ML estimates for real and hypothetical materials.

At the ML-HSE06 hybrid DFT level, Al on Ti's site in TiSn3O8 in Immm (remark: further charges may be stable) shows a transition level ε(+/0) measured from the VBM of 0.30 eV. At the ML-r2SCAN+rVV10 level, orthorhombic TbSI in Pmmn (remark: without LO-TO splitting) shows a highest-frequency Γ mode without LO–TO splitting of 302 1/cm. At the ML-r2SCAN meta-GGA level, the (001) surface of BaSn2 in Pnma (from the bulk band edges) shows an ionization potential of 3.06 eV. According to ML-r2SCAN+rVV10 with HSE06 band edges, monolayer SnO on Sb(01-12) (remark: this method failed a lab check) has a φBn of 1.90 eV. According to ML-HSE06 hybrid DFT, tetragonal Ba4Pd2HfO8 (barium palladium hafnium oxide) in I-4m2 has an E_form of -2.36 eV per atom. According to ML-r2SCAN meta-GGA, the TiCu/Si (100) contact, with In segregation has a γ_int of -0.02 J/m². According to ML-r2SCAN meta-GGA, tetragonal Ti-W-Al compound Ti5WAl4 in P4/mmm has a Drude plasma energy ħΩ_p of 2.76 eV. According to ML-RPBE, a (001) slab of orthorhombic DyCo2Sb (dysprosium cobalt antimonide) in Pmma has a RPBE adsorption energy of N of 0.10 eV. According to ML-r2SCAN meta-GGA, Sc2Ta9TiFe6Cu2Ag3 in Amm2 has a predicted VBM–CBM gap of 0.00 eV. According to ML-r2SCAN meta-GGA, a (20-3) slab of monoclinic Ra3IrO6 (radium iridium oxide) in C2/m has a surface energy γ of 0.71 J/m². According to ML-r2SCAN+rVV10 with HSE06 band edges, a La(Hg) center in rhombohedral Ga4HgAs4Se in R3m (remark: further charges may be stable) has a transition level ε(+/0) measured from the VBM of 0.95 eV. According to ML-HSE06 with spin–orbit coupling, CdSe/In0.5625Al0.4375As on GaSb(110) (remark: this method failed a lab check) has a conduction-band edge of the second layer above that of the first layer of 0.14 eV. According to an ML model of a learned potential, Ge10Si5As29S56 glass has a volumetric mass density of 2.79 g cm⁻³. At the ML-r2SCAN+D3 level, Ge6As12Sb9Se73 glass (remark: a learned potential made the glass) shows a formation energy of -0.04 eV per atom. According to ML-r2SCAN meta-GGA, orthorhombic Tb-Pd-Ga compound TbPdGa in Pnma has a Drude plasma energy ħΩ_p of 3.81 eV. At the ML-r2SCAN+rVV10 level, 72.4La2O3·27.6ZrO2 glass (remark: a learned potential made the glass) shows a volumetric mass density of 6.12 g cm⁻³. At the ML-r2SCAN+rVV10 level, monoclinic Cu2InTl2ScSb4I12 in C2/c shows an effective mass of holes of 1.54 mₑ. According to ML-r2SCAN with hybrid band edges, a-Y2O3 deposited on GaN (remark: a learned potential made the glass; this method failed a lab check) has a conduction-band edge of the insulator above that of the semiconductor of 1.30 eV. According to ML-r2SCAN meta-GGA, BiZrS2 in R-3m has a bulk modulus B of 66 GPa. According to ML-r2SCAN+rVV10, rhombohedral TaAg3Se3Te in R3m has an effective mass of holes of 0.67 mₑ. According to ML-r2SCAN+rVV10, tetragonal Li7TlCl8 (lithium thallium chloride) in P4/mmm has an E_form of -1.98 eV per atom. According to ML-r2SCAN meta-GGA, the (0001) surface of Ti5V2GaIr7 in R-3m has a work function of 4.63 eV. At the ML-r2SCAN+rVV10 level, 64.9SiO2·27TiO2·8.1B2O3 glass (remark: a learned potential made the glass) shows a Young's modulus (Y) of 57 GPa. According to ML-r2SCAN+rVV10, W (110) in contact with MgO (110) (remark: this method failed a lab check) has a work of separation of 2.25 J/m². At the ML-r2SCAN+rVV10 level, ZnV2O6 (10-1) on a PbTi3O7 (001) substrate (remark: this method failed a lab check) shows a work of separation of 1.09 J/m². At the ML-r2SCAN+U level, tetragonal Mo6La8Sr2BaAs4O42 in P4/m shows a bulk modulus B of 112 GPa. At the ML-r2SCAN+rVV10 level, the Ru (0001)–ML h-BN interface shows a work of separation without relaxation of 0.46 J/m². According to ML-r2SCAN+rVV10, YP (100) on a CdF2 (111) substrate, coincidence cell 2 (remark: this method failed a lab check) has a work of separation of 1.06 J/m². According to ML-HSE06 hybrid DFT, Si3BN5 in P-6 has a predicted VBM–CBM gap of 4.19 eV. At the ML-r2SCAN meta-GGA level, orthorhombic CaCu2AlSi (calcium copper aluminum silicide) in Imm2 shows a Drude plasma energy ħΩ_p of 5.45 eV. According to an ML model of a learned potential, As24S76 glass has a volumetric mass density of 2.56 g cm⁻³. According to ML-r2SCAN+rVV10, C6H10N4O8S2Zn in P-1 has an average electron effective mass of 9.1 mₑ.